Estimates for ideal, clean interfaces

At the ML-r2SCAN+rVV10 level, F-43m GaAs(111)B on Fm-3m K2O(111) shows a work of separation of 1.38 J/m².
At the ML-r2SCAN+rVV10 level, Ru(0001)/molybdenum disilicide-structured WSi2(110) (remark: this method has passed no lab check, and failed one on pairs that react) shows a work of separation of 4.98 J/m².
According to ML-r2SCAN+rVV10, Zn(0001)/cubic perovskite-structured SrMoO3(110) (remark: this method has passed no lab check, and failed one on pairs that react) has a work of separation of 0.87 J/m².
At the ML-r2SCAN+rVV10 level, tetragonal SnO2(100) grown on rhombohedral MgCN2(01-12) shows a work of separation of 0.68 J/m².
At the ML-r2SCAN+rVV10 level, Pm-3m NbO(110) on I4/mcm Ta5Si3(110) shows a work of separation of 2.61 J/m².
At the ML-r2SCAN+rVV10 level, orthorhombic ScSi(010) grown on tetragonal AgYTe2(101) (remark: this method failed a lab check: work of separation) shows a work of separation of 0.93 J/m².
At the ML-r2SCAN+rVV10 level, Fddd TiSi2(001) on R-3c RhF3(0001) (remark: this method failed a lab check: work of separation) shows a work of separation of 4.41 J/m².
At the ML-r2SCAN+rVV10 level, D03 Fe3Al(100) grown on CrB-type NiB(110) shows a work of separation of 4.65 J/m².
According to ML-r2SCAN+rVV10, Fd-3m CoCr2O4(100) on I4/mcm Ba3TiS5(001) has a work of separation of 1.96 J/m².
At the ML-r2SCAN+rVV10 level, B2 HoRh(110) grown on rhombohedral NaTmS2(10-14) (remark: this method failed a lab check: work of separation) shows a work of separation of 1.4 J/m².
According to ML-r2SCAN+rVV10, C2/c Pd5B2(100) on Pnma TiSi(110) has a work of separation of 3.03 J/m².
At the ML-r2SCAN+rVV10 level, cubic NbN(100) grown on MAX-phase Ti2GaN(10-10) shows a work of separation of 1.37 J/m².